{"compound": "ZnInGa3Sn3Au4", "space_group": "P-6m2", "method": "ML-r2SCAN meta-GGA", "reflectance at 633 nm [%]": 77.5}
{"compound": "NiRhCuSi", "space_group": "Pmmm", "method": "ML-r2SCAN meta-GGA", "cohesive energy per atom [eV/atom]": 5.07}